# Properties predicted by machine learning for real and hypothetical materials

We ran ML-r²SCAN on K2Ti(IO3)6 [R-3] and found that its mean linear thermal expansion at 300 K is 19.3 ppm/K.

We ran ML-r²SCAN, quasi-harmonic to first order on ordered Ba0.5Sr0.5Sn2 [F-43m] and found that its mean linear thermal expansion at 300 K by r2SCAN is 20.1 10⁻⁶/K.

When Ca2TiO4 [C2/m] is calculated with ML-r²SCAN, the mean linear thermal expansion at 300 K is 12.3 ppm/K.

When TaAl5Ge10O29 [P-6m2] is calculated with ML-r²SCAN, quasi-harmonic to first order, the mean linear thermal expansion at 300 K by r2SCAN is 3.9 10⁻⁶/K.

When Sr20PaAg17Os3Au16 [I4mm] is calculated with ML-r²SCAN, quasi-harmonic to first order, the mean linear thermal expansion at 300 K by r2SCAN is 16.9 10⁻⁶/K.

We ran ML-r²SCAN on Li3VO4 [Pc] and found that its mean linear thermal expansion at 300 K is 15.5 ppm/K.

We ran ML-r²SCAN on LaAuIn [P-62m] and found that its mean linear thermal expansion at 300 K is 13.8 ppm/K.

When Ba8NSe3S3 [R-3] is calculated with ML-r²SCAN, the mean linear thermal expansion at 300 K is 14.8 ppm/K.

We ran ML-r²SCAN, quasi-harmonic to first order on Mg9Co6Ag15As20 [I-43d] and found that its mean linear thermal expansion at 300 K by r2SCAN is 16.1 10⁻⁶/K.

We ran ML-r²SCAN on ScRh3 [Pm-3m] and found that its mean linear thermal expansion at 300 K is 9.8 ppm/K.

When Li3P [Fm-3m] is calculated with ML-r²SCAN+rVV10, quasi-harmonic to first order, the mean linear thermal expansion at 300 K by r2SCAN is 34.0 10⁻⁶/K.

We ran ML-r²SCAN on ScPdSb [F-43m] and found that its mean linear thermal expansion at 300 K is 10.0 ppm/K.

When CuBi2AsTe2 [I-4m2] is calculated with ML-r²SCAN+rVV10, the mean linear thermal expansion at 300 K is 12.1 ppm/K.

When SrMnO3 [R-3m] is calculated with ML-r²SCAN, quasi-harmonic to first order, the mean linear thermal expansion at 300 K by r2SCAN is 10.7 10⁻⁶/K.

We ran ML-r²SCAN on Sr2ScSbO6 [I4/m] and found that its mean linear thermal expansion at 300 K is 8.2 ppm/K.

We ran ML-r²SCAN+rVV10 on ordered In0.75Ga0.25Sb [Pnma] and found that its mean linear thermal expansion at 300 K is 6.3 ppm/K.